ML-r2SCAN meta-GGA predicts that Be3In2O4 [C2221] has a ΔHf of -2.19 eV/atom. ML-r2SCANh predicts that C₂H₉AgN₂O₂ [P2₁/c] has a static εr of 5.03. ML-r2SCAN+rVV10 with HSE06 band edges predicts that a film of orthorhombic Ag₃Sn(001) on rhombohedral Al₂O₃(011̄2) (remark: this method failed a lab check) has a Schottky barrier to the conduction band of 3.95 eV. ML-r2SCAN+rVV10 predicts that the Ag(001)–Ti-terminated TiB₂(0001) interface (remark: this method failed a lab check) has a work of separation W_sep of 3.33 J m⁻². ML-r2SCAN+rVV10 predicts that amorphous S oxynitride with 88% N (remark: a learned potential made the glass) has a per-atom formation energy of -0.36 eV/atom. ML-r2SCAN meta-GGA gives ordered Mg₀.₅Zn₀.₅Se [Pmn2₁] an isotope-pure κph at T = 300 K, averaged over directions (BTE, r2SCAN) of 13.3 W m⁻¹ K⁻¹. ML-RPBE gives the (001) surface plane of ReSmCs₂N₄ [Pc] an E_ads(H) from RPBE of -0.10 eV. ML-r2SCAN meta-GGA predicts that the (101̄7) surface plane of Tl₄K₃RbCl₈ [R3̄m] has a surface energy per unit area of 0.16 J m⁻². ML-r2SCAN, quasi-harmonic to first order gives InScTeO₆ [P312] a r2SCAN-calculated average linear thermal expansivity at T = 300 K of 5.0 ppm/°C. ML-r2SCAN with HSE06 band edges predicts that La2Ni3 on Ga2AsSb(001) (remark: this method failed a lab check) has a Schottky barrier to the conduction band of -0.15 eV. ML-r2SCAN meta-GGA predicts that the ZrO₂/PbSi₃ interface, with 7 interfacial O atoms per nm² (remark: a learned potential made the glass; this method failed a lab check) has a gate electrode EWF of 4.07 eV. ML-HSE06 with spin–orbit coupling predicts that the InAs–Al₀.₉₃₇₅Ga₀.₀₆₂₅As₀.₀₆₂₅Sb₀.₉₃₇₅ heterointerface (substrate: GaSb(001)) (remark: this method failed a lab check) has a conduction band offset Ec(Al₀.₉₃₇₅Ga₀.₀₆₂₅As₀.₀₆₂₅Sb₀.₉₃₇₅) − Ec(InAs) of 1.40 eV.